Predictions of a model fitted to DFT for possibly hypothetical materials (not calculations):

[ML-r2SCAN+rVV10] P4/nmm PrOI(001) on Pmc21 ScAlN2(010) [wurtzite (10-10)] (remark: this method failed a lab check): ideal work of separation (W_sep) = 0.45 J m⁻²
[ML-r2SCAN+rVV10] tetragonal InGaSb2(100) [zincblende (110)] with a trigonal Sc2C(0001) overlayer (remark: this method failed a lab check): ideal work of separation (W_sep) = 2.14 J m⁻²
[ML-r2SCAN+rVV10] cubic Rb2Se(110) with a rhombohedral B6P(10-11) overlayer (remark: this method failed a lab check): ideal work of separation (W_sep) = 1.01 J m⁻²
[ML-r2SCAN+rVV10] rhombohedral Sb(0001) with a monoclinic HfZrO4(001) [ferroelectric hafnia (100)] overlayer (remark: this method failed a lab check): ideal work of separation (W_sep) = 0.41 J m⁻²
[ML-r2SCAN+rVV10] Pm-3m ScPd3(100) on I4/mmm Ba2ZrS4(001) (remark: this method failed a lab check): ideal work of separation (W_sep) = 1.46 J m⁻²
[ML-r2SCAN+rVV10] Fm-3m BaO(100) on P42/mnm ZnF2(110) (remark: this method failed a lab check): ideal work of separation (W_sep) = 0.46 J m⁻²
[ML-r2SCAN+rVV10] cubic CoSi2(110) with a cubic TaC(100) overlayer, lattice match 2 (remark: this method failed a lab check): ideal work of separation (W_sep) = 2.30 J m⁻²
[ML-r2SCAN+rVV10] tetragonal SrWO4(112) with an α-CaF2(111) overlayer (remark: this method failed a lab check): ideal work of separation (W_sep) = 0.86 J m⁻²
[ML-r2SCAN+rVV10] rhombohedral TlSbTe2(10-11) with a hexagonal Ti(0001) overlayer (remark: this method failed a lab check): ideal work of separation (W_sep) = 2.59 J m⁻²
[ML-r2SCAN+rVV10] cubic Fe(100) with a face-centered cubic Pd(111) overlayer (remark: this method failed a lab check): ideal work of separation (W_sep) = 4.42 J m⁻²
[ML-r2SCAN+rVV10] Rb3Sb(10-10) (P63/mmc) with an orthorhombic Mo2C(010) overlayer (remark: this method failed a lab check): ideal work of separation (W_sep) = 1.10 J m⁻²
[ML-r2SCAN+rVV10] rhombohedral Sb2Te3(0001) with a hexagonal Hf(0001) overlayer (remark: this method failed a lab check): ideal work of separation (W_sep) = 2.09 J m⁻²
[ML-r2SCAN+rVV10] monoclinic Pt5Se4(001) with a body-centered cubic Li(110) overlayer (remark: this method failed a lab check): ideal work of separation (W_sep) = 2.26 J m⁻²
[ML-r2SCAN+rVV10] tetragonal GeO2(110) with a B1 MgO(100) overlayer, lattice match 4 (remark: this method failed a lab check): ideal work of separation (W_sep) = 0.69 J m⁻²
[ML-r2SCAN+rVV10] Fm-3m HfC(100) on Fm-3m Rb2TeCl6(100), fit 3 (remark: this method failed a lab check): ideal work of separation (W_sep) = 0.22 J m⁻²
[ML-r2SCAN+rVV10] cubic Ge(110) with a cubic YP(100) overlayer, lattice match 2 (remark: this method failed a lab check): ideal work of separation (W_sep) = 0.96 J m⁻²